At the ML-r2SCAN+rVV10 level, Tl (0001) deposited on ruthenium diboride-structured RuB$_{2}$ (110) (remark: this method failed a lab check) shows a W$_{ad}$ (capped at 2γ_metal) of 0.92 J/m^2. At the ML-r2SCAN+rVV10 level, Ag (111) deposited on SiO$_{2}$ (100) (rutile type) (remark: this method failed a lab check) shows a W$_{ad}$ (capped at 2γ_metal) of 0.353 J/m^2.